ML-r2SCAN+U gives the (010) surface of V(BF₄)₂ (space group C2/m) an ionization potential (IP) of 6.29 eV.